orthorhombic TlPbAlF6 [Imma]
functional: ML-DFT-r2SCAN
electron mass (along c): 1.64 m_e

rhombohedral Tl4La3CeTe8 [R-3m]
functional: ML-r2SCAN+rVV10
electron mass (along c): 12.2 m_e

orthorhombic Ba2SnP2 [Cmc2_1]
functional: ML-r2SCAN+rVV10
electron mass (along c): 0.63 m_e

Fr16RbNa3F20 [P-1]
functional: ML-DFT-r2SCAN
electron mass (along c): 0.44 m_e

orthorhombic Sr3Ga2P4 [Pnnm]
functional: ML-r2SCAN+rVV10
electron mass (along c): 0.192 m_e

orthorhombic Zn8B5N10I [Imma]
functional: ML-DFT-r2SCAN
electron mass (along c): 0.37 m_e

monoclinic CsNa3Te2H3 [C2]
functional: ML-DFT-r2SCAN
electron mass (along c): 0.53 m_e

FrBi(SeO4)2 [R-3]
functional: ML-DFT-r2SCAN
electron mass (along c): 0.98 m_e

monoclinic Ra12HgPbBr12Cl14 [Cc]
functional: ML-r2SCAN+rVV10
electron mass (along c): 2.08 m_e

orthorhombic ordered Hg0.5Zn0.5S [Pmc2_1]
functional: ML-DFT-r2SCAN
electron mass (along c): 0.133 m_e

SrZn(CO3)2 [P212121]
functional: ML-DFT-r2SCAN
electron mass (along c): 1.32 m_e

trigonal HgInAlF6 [P312]
functional: ML-DFT-r2SCAN
electron mass (along c): 0.85 m_e

tetragonal CdFeTi2O6 [P4_2/nmc]
functional: ML-r2SCAN+U
electron mass (along c): 1.01 m_e

BaBi2PdO5 [P4/mbm]
functional: ML-DFT-r2SCAN
electron mass (along c): 0.52 m_e

tetragonal LiAl5S8 [P-42m]
functional: ML-DFT-r2SCAN
electron mass (along c): 0.91 m_e

FeHf6Cl14 [Cmce]
functional: ML-r2SCAN+rVV10
electron mass (along c): 8.9 m_e

cotunnite-type BaH2
functional: ML-DFT-r2SCAN
electron mass (along c): 0.82 m_e

Ge3O4 [P42/mbc]
functional: ML-DFT-r2SCAN
electron mass (along c): 0.40 m_e

monoclinic SrMgF5 [C2/c]
functional: ML-r2SCAN+U
electron mass (along c): 9.2 m_e

orthorhombic K2Co3Se4 [Fmmm]
functional: ML-r2SCAN+rVV10
electron mass (along c): 2.73 m_e

orthorhombic BiGaOS2 [Pbcm]
functional: ML-DFT-r2SCAN
electron mass (along c): 0.49 m_e

monoclinic Pu2TlSb6Pt3O28 [Cm]
functional: ML-DFT-r2SCAN
electron mass (along c): 10.5 m_e

Mg3BiAs2P [P21/m]
functional: ML-r2SCAN+rVV10
electron mass (along c): 0.61 m_e

orthorhombic AgZnPS4 [Pna2_1]
functional: ML-DFT-r2SCAN
electron mass (along c): 1.32 m_e

tetragonal Rb2CrH5 [P4/mmm]
functional: ML-DFT-r2SCAN
electron mass (along c): 0.61 m_e

tetragonal Ag2HgGeTe4 [I-4]
functional: ML-r2SCAN+rVV10
electron mass (along c): 0.054 m_e

Na2HfI6 [R-3]
functional: ML-r2SCAN+rVV10
electron mass (along c): 4.4 m_e

orthorhombic Ge2FeSbO8 [Cmmm]
functional: ML-r2SCAN+U
electron mass (along c): 2.14 m_e

rhombohedral Ba3GdInS6 [R-3c]
functional: ML-r2SCAN+rVV10
electron mass (along c): 0.42 m_e

rhombohedral NaSc2SbO6 [R3]
functional: ML-DFT-r2SCAN
electron mass (along c): 0.80 m_e

RbAgZrSe2O [P21/m]
functional: ML-r2SCAN+rVV10
electron mass (along c): 3.0 m_e

trigonal CaMg2N2 [P-3m1]
functional: ML-r2SCAN+rVV10
electron mass (along c): 0.35 m_e